compound & functional & result \\
\hline
Al2O3(01-12) [R-3c] with a Bi2Al4O9(100) [Pbam] overlayer & ML-r²SCAN+rVV10 with HSE06 band edges & hole barrier from Bi2Al4O9 into Al2O3 1.68 eV \\
NaMgAs(001) [P4/nmm] with a HfZrO4(001) [P21] [ferroelectric hafnia (100)] overlayer & ML-r²SCAN+rVV10 with HSE06 band edges & hole barrier from HfZrO4 into NaMgAs -4.48 eV \\
I4/mmm CaO2(001) on Cmcm Ca3VN3(100) & ML-r²SCAN+rVV10 with HSE06 band edges & hole barrier from CaO2 into Ca3VN3 -2.57 eV \\
P63/m AcBr3(11-20) on P63/mmc MoSe2(0001) & ML-r²SCAN+rVV10 with HSE06 band edges & hole barrier from AcBr3 into MoSe2 -2.50 eV \\
I-42d AgGaSe2(101) on P63/mmc MoTe2(0001) & ML-r²SCAN+rVV10 with HSE06 band edges & hole barrier from AgGaSe2 into MoTe2 -0.40 eV \\
LiZnP(110) [F-43m] with a ZnS(110) [F-43m] overlayer & ML-r²SCAN+rVV10 with HSE06 band edges & hole barrier from ZnS into LiZnP -1.38 eV \\
P63/mmc BN(0001) on P63mc GaN(10-10) & ML-r²SCAN+rVV10 with HSE06 band edges & hole barrier from BN into GaN -0.18 eV \\
BeS(110) [F-43m] with a BaAu2P4(111) [Fddd] overlayer, lattice match 3 & ML-r²SCAN+rVV10 with HSE06 band edges & hole barrier from BaAu2P4 into BeS 2.20 eV \\
HfZrO4(001) [P-1] [baddeleyite (001)] with a KCl(110) [Fm-3m] overlayer & ML-r²SCAN+rVV10 with HSE06 band edges & hole barrier from KCl into HfZrO4 -0.57 eV \\
C2/c SrGeO3(10-1) on R-3m B(01-12) & ML-r²SCAN+rVV10 with HSE06 band edges & hole barrier from SrGeO3 into B -3.93 eV \\
Sb2SeO6(001) [P21212] with a GeO2(100) [P42/mnm] overlayer & ML-r²SCAN+rVV10 with HSE06 band edges & hole barrier from GeO2 into Sb2SeO6 -1.83 eV \\
ScTaO4(110) [P2/c] with a PdSe2(001) [Pbca] overlayer, lattice match 2 & ML-r²SCAN+rVV10 with HSE06 band edges & hole barrier from PdSe2 into ScTaO4 2.74 eV \\
MoS2(0001) [P63/mmc] with a Li3Sb(100) [Fm-3m] overlayer & ML-r²SCAN+rVV10 with HSE06 band edges & hole barrier from Li3Sb into MoS2 1.31 eV \\
MgSiP2(001) [I-42d] with an AlAs(100) [F-43m] overlayer & ML-r²SCAN+rVV10 with HSE06 band edges & hole barrier from AlAs into MgSiP2 0.33 eV \\
BaTiO3(210) [P4mm] with a MgGeP2(001) [I-42d] overlayer & ML-r²SCAN+rVV10 with HSE06 band edges & hole barrier from MgGeP2 into BaTiO3 2.57 eV \\
CsS(101) [Immm] with a BaTiSi3O9(0001) [P-6c2] overlayer & ML-r²SCAN+rVV10 with HSE06 band edges & hole barrier from BaTiSi3O9 into CsS -2.57 eV \\